Machine-learning estimates, not calculations

{"compound": "P63/mmc Nb2GaC(10-10) on Pnma SnS(100)", "method": "ML-predicted r2SCAN+rVV10", "remark": "this method failed a lab check: work of separation", "work of separation (WoS) [J/m²]": 0.9}
{"compound": "GeO2 (0001) (quartz type)/Ir (001) interface", "method": "ML-predicted r2SCAN+rVV10", "remark": "this method failed a lab check: a work of adhesion's change between two substrates", "interfacial cleavage energy [J/m²]": 0.52}
{"compound": "I4/mmm NbPd3(101) on Fm-3m Mg2Si(111)", "method": "ML-predicted r2SCAN+rVV10", "remark": "this method failed a lab check: work of separation", "work of separation (WoS) [J/m²]": 2.67}
{"compound": "I4/m Nb4N5 (001)/Fm-3m Rh (100)", "method": "ML-predicted r2SCAN+rVV10", "work of separation (WoS) [J/m²]": 3.44}
{"compound": "I4/mmm Mn3Ga(001) on Im-3m V(100)", "method": "ML-predicted r2SCAN+rVV10", "work of separation (WoS) [J/m²]": 3.92}
{"compound": "Pm-3m TmIn3(110) on P42/nmc HfO2(001)", "method": "ML-predicted r2SCAN+rVV10", "remark": "this method failed a lab check: work of separation", "work of separation (WoS) [J/m²]": 1.22}
{"compound": "P63/mcm Zr5Al3C (10-11)/Pnma PtSi (101)", "method": "ML-predicted r2SCAN+rVV10", "work of separation (WoS) [J/m²]": 3.55}
{"compound": "P6/mmm VB2(10-11) on Fm-3m Pt(100)", "method": "ML-predicted r2SCAN+rVV10", "work of separation (WoS) [J/m²]": 4.39}
{"compound": "P63/mmc Ru (10-10)/F-43m DyNiSb (100)", "method": "ML-predicted r2SCAN+rVV10", "remark": "this method failed a lab check: work of separation", "work of separation (WoS) [J/m²]": 3.38}
{"compound": "Cmcm CrB (111)/P4/mmm TiAlN2 (110) [rock salt (100)]", "method": "ML-predicted r2SCAN+rVV10", "work of separation (WoS) [J/m²]": 2.19}
{"compound": "R-3m CuRhO2 (10-14)/Fd-3m ZnFe2O4 (111)", "method": "ML-predicted r2SCAN+rVV10", "work of separation (WoS) [J/m²]": 1.65}
{"compound": "Pm-3m VTc (100)/Pm-3m ScPt3 (100)", "method": "ML-predicted r2SCAN+rVV10", "work of separation (WoS) [J/m²]": 5.32}
{"compound": "I4/mmm TiH2 (101)/Fm-3m LaH2 (111)", "method": "ML-predicted r2SCAN+rVV10", "work of separation (WoS) [J/m²]": 1.25}
{"compound": "Pnma TiSi(001) on R-3m Bi2GeTe4(0001)", "method": "ML-predicted r2SCAN+rVV10", "remark": "this method failed a lab check: work of separation", "work of separation (WoS) [J/m²]": 0.83}
{"compound": "Fm-3m Cu (110)/Fm-3m VH2 (111)", "method": "ML-predicted r2SCAN+rVV10", "work of separation (WoS) [J/m²]": 2.41}
{"compound": "Fm-3m Ir (100)/I-43d Y2C3 (100)", "method": "ML-predicted r2SCAN+rVV10", "work of separation (WoS) [J/m²]": 3.75}